amorphous zinc-boron-nitrogen (19 at.% Zn, 61 at.% B and 20 at.% N) by ML-r²SCAN (remark: a learned potential made the glass) -> per-atom formation energy -0.26 eV/atom
bismuth monotelluride (BiTe) [#225], neutral V_Te center, Te-rich by ML-r2SCAN+rVV10 -> E_form 0.54 eV
cubic ZrMo2(100) contact to monoclinic V2O5(001) by ML-r2SCAN+rVV10 with HSE06 band edges (remark: this method failed a lab check) -> barrier height ΦBn 0.22 eV
two-layer SrLu2O4 slab by ML-r2SCAN+rVV10 (remark: this method failed a lab check) -> separation work 0.420 J/m²
Chevrel-phase SrMo6Se8 by ML-r²SCAN -> estimated energy gap 0.00 eV
Li6NiPb2Br4F8 [#225] by ML-r²SCAN -> effective mass of holes 1.57 m₀
NaSbO3/LaIn0.25Lu0.75O3 on La0.5Bi0.5AlO3(001) by an ML model of a dielectric-dependent hybrid+SOC (remark: this method failed a lab check) -> electron barrier from NaSbO3 into LaIn0.25Lu0.75O3 3.53 eV
TiN(110)/single-layer phosphorene contact by ML-r2SCAN+rVV10 -> work per unit area to rigidly separate the interface 2.02 J/m²
Sr2Ga2Te5 [Pna21], (011) surface, from the bulk band edges by ML-r2SCAN+rVV10 -> ionization potential (IP) 5.09 eV
BeTe(001) contacted by OsB2 by ML-r²SCAN -> areal energy density of the interface 1.94 J/m²
Ba2Fe3AgSb4 [P-4m2] by ML-r2SCAN+rVV10 -> estimated energy gap 0.00 eV
C6H8N2O6 [#147], Sr_C center by ML-HSE06 (remark: further charges may be stable) -> E(+1/0) - E_VBM 1.44 eV
SiO2/HfO2 (amorphous, oxide dipole layer with Dy/Rb = 75/25) by ML-r²SCAN (remark: a learned potential made the glass; this method failed a lab check; the HfO2 is largely crystalline) -> change in threshold voltage -0.798 V
amorphous germanium-silicon-tellurium (5 at.% Ge, 52 at.% Si and 43 at.% Te) by ML-r2SCAN with HSE06's shift (remark: a learned potential made the glass; this method failed a lab check) -> estimated band gap energy by the Tauc method 1.02 eV
rhombohedral RbHoSe2(0001)/hexagonal Ta2AlC(0001) interface by ML-r2SCAN+rVV10 (remark: this method failed a lab check) -> interface separation energy 0.39 J/m²
KHf2(AsO4)3 [#167] by ML-r²SCAN -> optical dielectric constant calculated with r2SCAN 2.91
Cs2NaAuCl6 [Fm-3m] by ML-r2SCAN+rVV10 -> effective mass of holes 2.63 m₀
Sc4WTe3 [#166] by ML-r2SCAN+rVV10 -> formation energy per atom -0.82 eV/atom
Pb3Re in contact with a-Al2O3 by ML-r²SCAN (remark: a learned potential made the glass; this method failed a lab check) -> eWF 4.10 eV
zirconium (Zr) [#194], dilute Mg impurity by ML-r²SCAN -> solution energy relative to the elemental solute 0.23 eV
two-layer PtGa2S4 slab by ML-r2SCAN+rVV10 (remark: this method failed a lab check) -> separation work 0.316 J/m²
trigonal Ti3O(0001)/hexagonal WSe2(0001) interface by ML-r2SCAN+rVV10 (remark: this method failed a lab check) -> interface separation energy 1.54 J/m²
Li4Ho5In3Ni6Rh2 [#156] by ML-r²SCAN -> plasma frequency ωp 3.04 eV
Ta3WNi4 [#47] by ML-r²SCAN -> bulk elastic modulus 244 GPa
C11H14ClNO (-111) surface [#2] by ML-r²SCAN -> ionization potential (IP) 5.51 eV
monolayer h-BN on Ir(100) by ML-r2SCAN+rVV10 with HSE06 band edges (remark: this method failed a lab check) -> barrier height ΦBn 3.79 eV
monolayer PtTe2 on IrO2(110) by ML-r2SCAN+rVV10 -> work per unit area to rigidly separate the interface 1.19 J/m²
arsenic (As) [#166], dilute Mg impurity by ML-r2SCAN+rVV10 -> solution energy relative to the elemental solute -0.22 eV
Sr4CoFeWSbO12 [#105] by ML-r²SCAN -> shear elastic modulus 75 GPa
a-Zn14.4Ta12.6Sn9O64 by ML-r2SCAN+rVV10 (remark: a learned potential made the glass) -> mass density ρm 6.99 g/cm3
IrAuB (010) surface [#63] by ML-RPBE -> RPBE ΔE_ads(*C) 3.76 eV
CoSi4 [#139] by ML-GGA-PBEsol -> shear elastic modulus 88 GPa